Learned estimates of DFT results for known or invented materials (not calculations):

[ML-r2SCAN] gallium oxide chloride (P6₃mc, No. 186): electronic contribution to the polarizability = 4.9 Å³ per formula unit
[ML-HSE06] Cs₂Cr₂O₇ (C2/c, No. 15): electronic contribution to the polarizability = 18 Å³ per formula unit
[ML-r²SCAN and r²SCAN+rVV10] CaSb₂Te₄ (R3̄m, No. 166): electronic contribution to the polarizability = 47 Å³ per formula unit
[ML-HSE06] Na2ThAs2 (P-3m1): electronic contribution to the polarizability = 22 Å³ per formula unit
[ML-HSE06] Ca₃ZnTe₂O₁₀ (P1̄, No. 2): electronic contribution to the polarizability = 22 Å³ per formula unit
[ML-HSE06] Sr₃OSe₂ (C2/c, No. 15): electronic contribution to the polarizability = 20 Å³ per formula unit
[ML-HSE06] MgZnTiTe₄ (I4̄, No. 82): electronic contribution to the polarizability = 37 Å³ per formula unit
[ML-HSE06] Sr₃Ca₅O₈ (P6₃/m, No. 176): electronic contribution to the polarizability = 26 Å³ per formula unit
[ML-r²SCAN and r²SCAN+rVV10] TlYS₂ (R3̄m, No. 166): electronic contribution to the polarizability = 16 Å³ per formula unit
[ML-HSE06] C₆H₇ClN₂O₂ (P1̄, No. 2): electronic contribution to the polarizability = 16 Å³ per formula unit
[ML-HSE06] NaEuBO3 (C2/m): electronic contribution to the polarizability = 8 Å³ per formula unit
[ML-HSE06] MnBeCd2F8 (P31m): electronic contribution to the polarizability = 11 Å³ per formula unit